Estimates for ideal, clean interfaces

[estimated r2SCAN+rVV10] cubic HfB12(100) on a tetragonal Nb5Si3(100) substrate: separation work = 5 J/m2
[estimated r2SCAN+rVV10] B2 YAg(111) on a hexagonal Ru(10-11) substrate: separation work = 3.34 J/m2
[estimated r2SCAN+rVV10] I4/mmm Mn2Au(110) on I4/mmm Sm2O2Te(102) (remark: this method failed a lab check: work of separation): separation work = 1.19 J/m2
[estimated r2SCAN+rVV10] orthorhombic Ru2Si(001) on a cubic LaRu2(110) substrate: separation work = 4.6 J/m2
[estimated r2SCAN+rVV10] tetragonal NbPd3(001) on a rhombohedral CaGa2As2(10-14) substrate (remark: this method failed a lab check: work of separation): separation work = 2.19 J/m2
[estimated r2SCAN+rVV10] tetragonal Ti4O5(001) on a hexagonal ZrB2(10-11) substrate: separation work = 2.89 J/m2
[estimated r2SCAN+rVV10] C15 NdMg2(111) on a trigonal Sc2C(0001) substrate: separation work = 1.98 J/m2
[estimated r2SCAN+rVV10] rhombohedral As(0001) on an orthorhombic Ca3AsN(100) substrate (remark: this method failed a lab check: work of separation): separation work = 0.68 J/m2
[estimated r2SCAN+rVV10] orthorhombic CaAg(010) on a layered LiNbO2(0001) substrate (remark: this method failed a lab check: work of separation): separation work = 1.01 J/m2
[estimated r2SCAN+rVV10] Cd(0001) coating on VB(101) (CrB structure) (remark: this method has passed no lab check, and failed one on pairs that react): ideal work of separation (W_sep) = 1.94 J/m2
[estimated r2SCAN+rVV10] orthorhombic PdSi(101) on a tetragonal BaS3(101) substrate (remark: this method failed a lab check: work of separation): separation work = 1.03 J/m2
[estimated r2SCAN+rVV10] bcc Cr(111) on a tetragonal BaWO4(101) substrate (remark: this method failed a lab check: work of separation): separation work = 0.8 J/m2
[estimated r2SCAN+rVV10] β-W(100) on a defect chalcopyrite ZnAl2Se4(100) substrate (remark: this method failed a lab check: work of separation): separation work = 1.72 J/m2
[estimated r2SCAN+rVV10] rhombohedral Y2C(0001) on a trigonal ZrS2(0001) substrate (remark: this method failed a lab check: work of separation): separation work = 3.05 J/m2
[estimated r2SCAN+rVV10] Cmc21 Mg2PN3(100) on Pnma GeS(100): separation work = 0.88 J/m2
[estimated r2SCAN+rVV10] defect chalcopyrite ZnIn2Te4(100) on a SiC(100) [F-43m] substrate: separation work = 2.48 J/m2